According to ML-r2SCAN+rVV10, the (010) surface of C3H9AlO9 (Pmn21) has an IP of 6.62 eV.

According to ML-r2SCAN, the (011) facet of orthorhombic Lu3O7Ta (C2221) has an IP of 6.39 eV.

At the ML-r2SCAN+U+rVV10 level, the (021) facet of orthorhombic B2Cu3O6 (Cmmm) shows an IP of 6.22 eV.

At the ML-r2SCAN level, the (110) facet of tetragonal BeCaO2 (I-42d) shows an IP of 4.84 eV.

According to ML-r2SCAN+rVV10, the (021) facet of orthorhombic BiMg2PS6 (Cmcm) has an IP of 6.03 eV.

At the ML-r2SCAN+rVV10 level, the (101) surface of Li3TlTiS4 (Pnma) shows an IP of 5.47 eV.

According to ML-r2SCAN, the (01-15) surface of ZrNb3O6 (R-3) has an IP of 4.01 eV.

According to ML-r2SCAN+rVV10, the (112) facet of tetragonal Co2GaSbTa2 (P-4m2) has an IP of 4.41 eV.

According to ML-r2SCAN+U, the (10-1) facet of monoclinic Li4Mo3O8 (C2) has an IP of 4.34 eV.

At the ML-r2SCAN level, the (10-12) facet of hexagonal BaNaP (P63/mmc) shows an IP of 2.63 eV.

According to ML-r2SCAN, the (201) facet of monoclinic bismuth sesquioxide (Pm) has an IP of 5.19 eV.

At the ML-r2SCAN+rVV10 level, the (0001) facet of rhombohedral HfO3Pt (R-3) shows an IP of 5.51 eV.